Rough figures, taken from calculations and perturbed at random

{"compound": "zircon, ZrSiO4", "system": "diffusing Ti interstitials [+4]", "method": "approximate r2SCAN", "remark": "In r2SCAN a form with the displaced host atom further from the guest, or the host further rearranged, lies up to 0.6 eV below the lowest compact form", "energy barrier for diffusion (excluding formation) (along [0 0 1]) [eV]": 0.83}
{"compound": "Si2N2O", "system": "+2 state of Mg_int, orthorhombic", "method": "approximate HSE06", "migration barrier (along [0 0 1]) [eV]": 0.77}
{"compound": "TiO2", "space_group": "I41/amd", "system": "vacancy-assisted Mg on Ti sites (with V_Ti), q = -6, anatase", "method": "approximate r2SCAN", "remark": "The guest and the vacancy have formal charges of one sign, so they may repel, and be kept together only by the definition", "diffusion barrier (along [0 1 0]) [eV]": 2.02}
{"compound": "TiSi2", "space_group": "Fddd", "system": "Cr migration by the vacancy mechanism, C54, on Ti's site, paired with a vacancy of Ti", "method": "approximate r2SCAN", "migration enthalpy (along [0 1 1]) [eV]": 4.22}
{"compound": "wurtzite GaN", "system": "diffusing Ti interstitials carrying total charge +3, unpaired electrons: 1", "method": "approximate HSE06", "diffusion barrier (within the (0 0 1) plane) [eV]": 2.35}
{"compound": "Y2O3", "space_group": "Ia-3", "system": "-2 state of Zr_Y bound to a nearest-neighbour Y vacancy, bixbyite", "method": "approximate r2SCAN", "migration barrier (in all three dimensions) [eV]": 3.47}
{"compound": "4H-SiC", "system": "Mo in interstitial configuration carrying total charge +1, unpaired electrons: 1", "method": "approximate r2SCAN", "kinetic barrier to long-range diffusion (within the (0 0 1) plane) [eV]": 3}
{"compound": "ZrO2", "system": "Cl interstitial, q = -1, tetragonal", "method": "approximate r2SCAN", "remark": "The r2SCAN search in the smaller supercell gave a path whose top lies 0.7 eV above this path's highest saddle in that same cell; With this defect the whole of the smaller supercell can distort from the tetragonal structure, and fall in r2SCAN by 1.8 eV; The lowest form's or the saddle's largest moves, in the smaller cell and then in HSE06, add up to over 0.8 Å, so HSE06's value is less sure", "migration energy (within the (0 0 1) plane) [eV]": 0.51}
{"compound": "germanium", "system": "Al interstitial [+1]", "method": "approximate r2SCAN", "migration barrier (in all three dimensions) [eV]": 1.26}
{"compound": "BAs", "system": "H atom at an interstitial site in the -1 charge state, zinc-blende", "method": "approximate r2SCAN", "kinetic barrier to long-range diffusion (in all three dimensions) [eV]": 0.81}
{"compound": "GeO2", "space_group": "P42/mnm", "system": "migration of interstitial cobalt, rutile, charge +3", "method": "approximate r2SCAN", "remark": "At the highest saddle the closed shell isn't the lowest electronic state; If the spin changes on the way, to 4 unpaired electrons, the barrier in r2SCAN in the smaller cell could be as low as 1.75 eV; If the spin changes on the way, to 2 unpaired electrons, the barrier in r2SCAN could be as low as 1.59 eV; If the spin changes on the way, to 2 unpaired electrons, the barrier in HSE06 could be as low as 1.46 eV", "kinetic barrier to long-range diffusion (along [1 -1 0]) [eV]": 2.53}
{"compound": "SnO", "system": "0 state of interstitial Ge, tetragonal", "method": "approximate HSE06", "migration enthalpy (within the (0 0 1) plane) [eV]": 0.91}
{"compound": "cuprite Cu2O", "system": "interstitial He atom in charge state 0", "method": "approximate r2SCAN", "migration barrier (in all three dimensions) [eV]": 0.01}
{"compound": "SnO2", "system": "-1 state of the F interstitial, rutile", "method": "approximate r2SCAN", "long-range migration barrier (along [0 0 1]) [eV]": 0.31}
{"compound": "Ga2O3", "space_group": "C2/m", "system": "Sc migration by the vacancy mechanism, β-phase, on Ga's site, paired with a vacancy of Ga, charge -3", "method": "approximate r2SCAN", "remark": "r2SCAN's barrier changed by -0.47 eV from the smaller supercell to the larger, so it may not be converged in the cell's size", "migration barrier (along [0 1 0]) [eV]": 1.77}
{"compound": "ZnSe", "system": "interstitial Ar, q = 0, zinc-blende", "method": "approximate r2SCAN", "migration enthalpy (in all three dimensions) [eV]": 0.53}